Surrogate-model predictions

Compound; Symmetry; System; Functional; Remark; Energy of the +3/+2 transition below the conduction band bottom [eV]
monoclinic HfO2; P21/c; W on Hf's site next to interstitial Fe; ML-predicted HSE06; shallow levels aren't counted; 3.3